These calculated values have been blurred a little, so none is exact.

For the binding energy (positive if they attract) (C_N(-1) + v_N(0) → C_N–v_N(-1)) of C on N's site next to a vacancy of N in wurtzite AlN (P63mc), approximate hybrid DFT (HSE06) yields about 0.29 eV.
In the case of Al on Ga's site next to interstitial F in InGaZnO4 (P2/m, an ordered alloy) (remark: Al_Ga–F_i can rearrange into a lower defect; F_i can rearrange into a lower defect), the binding energy (positive if they attract) (Fermi level at the valence band's top) from approximate hybrid DFT (HSE06) is about 0.29 eV.
The approximate PBE0 binding energy (positive if they attract) (v_O(+2) + v_Sn(-3) → v_O–v_Sn(-1)) for a tin–oxygen divacancy in rutile SnO₂ (remark: v_O–v_Sn can rearrange into a lower defect; v_Sn can rearrange into a lower defect) is 4.59 eV.
Approximate DFT (r2SCAN) binding energy (positive if they attract) (F_O(+1) + v_O(+1) → F_O–v_O(+2)) for F on O's site next to a vacancy of O in monoclinic HfO2 (P21/c): -0.05 eV.
Method: approximate hybrid DFT (HSE06); property: binding energy (positive if they attract) (Mn_Ga(-1) + S_N(+1) → Mn_Ga–S_N(0)); structure: Mn on Ga's site next to S on N's site in wurtzite GaN (P63mc); value: 0.52 eV.
As for N on O's site next to N on O's site in α-Al2O3 (R-3c), the binding energy (positive if they attract) (N_O(0) + N_O(+1) → N_O–N_O(+1)) with approximate PBE0 comes out at 2.2 eV.
Evaluating the binding energy (positive if they attract) (Fermi level at the valence band's top) for Sn on Si's site next to interstitial Li in α-quartz SiO2 (P3221) with approximate hybrid DFT (HSE06) gives -0.35 eV.
Within the approximate hybrid DFT (HSE06) approximation, the binding energy (positive if they attract) (v_S(0) + v_W(-2) → v_S–v_W(-2)) for a vacancy of S next to a vacancy of W in 2H-WS2 (P63/mmc) takes the value about 1.82 eV.
The table lists the approximate hybrid DFT (HSE06) binding energy (positive if they attract) (Fermi level at mid-gap) for a defect pair of Zn at a substitutional site and Sn at a substitutional site in diamond cubic Si as 0.63 eV.
